Surrogate-model predictions

{"formula": "Cmcm FeAl6(100) on Cmcm TiSi2(010)", "xc": "ML-estimated r2SCAN+rVV10", "separation work [J m⁻²]": 2.86}
{"formula": "C15 YPt2(110) on top of zinc-blende BeTe(110)", "xc": "ML-estimated r2SCAN+rVV10", "remark": "this method failed a lab check: work of separation", "separation work [J m⁻²]": 1.5}
{"formula": "cubic InAs(110) on top of tetragonal Ba2ZrO4(110)", "xc": "ML-estimated r2SCAN+rVV10", "separation work [J m⁻²]": 0.58}
{"formula": "monoclinic TaSb2(10-1) on top of tetragonal TeO2(100)", "xc": "ML-estimated r2SCAN+rVV10", "remark": "this method failed a lab check: work of separation", "separation work [J m⁻²]": 0.38}
{"formula": "tetragonal TaMoN(001) on top of anti-Ruddlesden-Popper Ca4P2O(001)", "xc": "ML-estimated r2SCAN+rVV10", "remark": "this method failed a lab check: work of separation", "separation work [J m⁻²]": 1.05}
{"formula": "rhombohedral Ni3C(10-14) on top of bcc Cs(100)", "xc": "ML-estimated r2SCAN+rVV10", "separation work [J m⁻²]": 1.13}
{"formula": "Pnma BiCuS2(001) on C2221 BaNb2O6(001)", "xc": "ML-estimated r2SCAN+rVV10", "separation work [J m⁻²]": 0.99}
{"formula": "α-V2C(010) on top of orthorhombic SrCaSi(100)", "xc": "ML-estimated r2SCAN+rVV10", "remark": "this method failed a lab check: work of separation", "separation work [J m⁻²]": 1.83}
{"formula": "hexagonal Tm(0001) on top of orthorhombic BaAg2(112)", "xc": "ML-estimated r2SCAN+rVV10", "separation work [J m⁻²]": 1.95}
{"formula": "fcc Au(110) on top of cubic Rb2TeCl6(111)", "xc": "ML-estimated r2SCAN+rVV10", "remark": "this method failed a lab check: work of separation", "separation work [J m⁻²]": 0.41}
{"formula": "fcc Pt(111) on top of monoclinic CoGe(110)", "xc": "ML-estimated r2SCAN+rVV10", "separation work [J m⁻²]": 3.62}
{"formula": "R-3m PtCoO2(0001) on P-3m1 CaMg2Sb2(0001)", "xc": "ML-estimated r2SCAN+rVV10", "remark": "this method failed a lab check: work of separation", "separation work [J m⁻²]": 2.92}
{"formula": "cubic Yb(100) on top of orthorhombic Bi2GeO5(100)", "xc": "ML-estimated r2SCAN+rVV10", "remark": "this method failed a lab check: work of separation", "separation work [J m⁻²]": 2.57}
{"formula": "I-42d CdSnAs2(100) on I-42d CdSiAs2(101)", "xc": "ML-estimated r2SCAN+rVV10", "separation work [J m⁻²]": 0.78}
{"formula": "rhombohedral PdCoO2(0001) on top of hexagonal BN(0001)", "xc": "ML-estimated r2SCAN+rVV10", "remark": "this method failed a lab check: work of separation", "separation work [J m⁻²]": 1.34}
{"formula": "Cr(110) on GaPO4(01−12) (berlinite structure)", "xc": "ML-estimated r2SCAN+rVV10", "remark": "this method failed a lab check: a work of adhesion's change between two substrates", "ideal work of separation (W_sep) [J m⁻²]": 1.8}